Compound	Symmetry	System	Functional	Remark	Result
interface of In₀.₃₇₅Ga₀.₆₂₅As₀.₁₂₅Sb₀.₈₇₅ with In₀.₁₈₇₅Al₀.₄₃₇₅Ga₀.₃₇₅Sb grown on InAs₀.₆₈₇₅Sb₀.₃₁₂₅(001)	-	-	ML-HSE06 + SOC	this method failed a lab check	conduction band offset (In₀.₁₈₇₅Al₀.₄₃₇₅Ga₀.₃₇₅Sb relative to In₀.₃₇₅Ga₀.₆₂₅As₀.₁₂₅Sb₀.₈₇₅) 0.6 eV
Ti(0001) bonded to Ta₂O₅(111) (B-type pentoxide type)	-	-	ML-r2SCAN+rVV10	this method failed a lab check	work of separation 3.2 J m⁻²
a-SiO₂/a-HfO₂ heterostructure with a ternary oxide interlayer of 75 cation% V and 25 cation% Po	-	-	ML-r²SCAN	a learned potential made the glass; this method failed a lab check; the HfO2 is largely crystalline	threshold voltage shift -0.60 V
interface of Ge with Si₀.₆₈₇₅Ge₀.₂₈₁₂₅Sn₀.₀₃₁₂₅ grown on GaP(001)	-	-	ML-HSE06 + SOC	this method failed a lab check	conduction band offset (Si₀.₆₈₇₅Ge₀.₂₈₁₂₅Sn₀.₀₃₁₂₅ relative to Ge) -0.3 eV
Li7BiO6	R3	(0001) surface, from the bulk band edges	ML-HSE06	-	valence band maximum below the vacuum level 5.8 eV
AlZn	I4₁/a, tetragonal	Al and Zn on each other's sites, charge: 0	ML-r²SCAN	-	total energy change on exchanging the positions of two nearby atoms 0.2 eV
GeSeS	P1̄, triclinic	F incorporated on the S sublattice	ML-r2SCAN+rVV10 with HSE06 band edges	further charges may be stable	ε(1+/0) − E_v 1.2 eV
hexagonal Zr₃Al₃C₅(0001) deposited on hexagonal CdSe(0001)A, coincidence cell 2	-	-	ML-r2SCAN+rVV10	this method failed a lab check	work of separation 1.6 J m⁻²
interface of SrHfO₃ with PbZrO₃ grown on SrHf₀.₅Sn₀.₅O₃(001)	-	-	an ML model of a dielectric-dependent hybrid + SOC	this method failed a lab check	valence band offset (SrHfO₃ relative to PbZrO₃) -1.3 eV
AlSiS	Cmcm, orthorhombic	(010) facet, from the bulk band edges	ML-r²SCAN	-	valence band maximum below the vacuum level 4.9 eV
trigonal Co₂AlSi₂(011̄1) deposited on TiSi₂(010) [Fddd]	-	-	ML-r2SCAN+rVV10	this method failed a lab check	work of separation 2.9 J m⁻²
hexagonal CoSn(101̄0)/hexagonal BN(0001) stack, coincidence cell 2	-	-	ML-r2SCAN+rVV10 with HSE06 band edges	this method failed a lab check	n-type Schottky barrier height 2.7 eV